Output of a DFT surrogate (not calculations):

We ran ML-r2SCAN meta-GGA on an isolated Cu solute atom in omega-hafnium and found that its heat of solution ΔH_sol from the pure element is 0.7 eV. We ran ML-r2SCAN meta-GGA on an isolated Fe solute atom in gold and found that its heat of solution ΔH_sol from the pure element is 0.5 eV.